Values estimated by a neural network for possibly hypothetical materials:

Calculations on B₉H₁₆O₅ (space group P2₁) with ML-r2SCAN+rVV10 yield an effective mass of electrons of 6.4 m0.